Mg5AlInSnPd2 in Pmmm, orthorhombic by ML-r2SCAN meta-GGA -> ω_max 303 cm-1
PdHf7O16 in P1 by ML-r2SCAN meta-GGA -> ω_max 778 cm-1
Co5B2 in Cmmm, orthorhombic by ML-r2SCAN meta-GGA -> ω_max 661 cm-1
In7RhTiO8 in F-43m, cubic by ML-r2SCAN meta-GGA -> ω_max 712 cm-1